Estimated by a model fitted to DFT

At the estimated HSE06 level, the nearest-neighbour pair of an empty O lattice site and the F_i defect in monoclinic ZrO2 (space group P21/c) (remark: shallow levels aren't counted) shows a transition level above valence band (+2/+1) of 0.55 eV. At the surrogate HSE06 level, the nearest-neighbour configuration of interstitial Cl and substitutional H on the C site in 4H-SiC shows a binding energy at E_F = mid-gap of 2.85 eV. At the ML-HSE06 level, the La-on-Si substitution next to a single B atom replacing Si in sinoite (Si2N2O) shows a binding energy (positive if they attract) (B_Si(-1) + La_Si(0) → B_Si–La_Si(-1)) of 1.07 eV. According to surrogate HSE06, La on Ga's site next to Mg on Ga's site in β-Ga2O3 has a pair binding energy (La_Ga(0) + Mg_Ga(0) → La_Ga–Mg_Ga(0)) of 0.38 eV.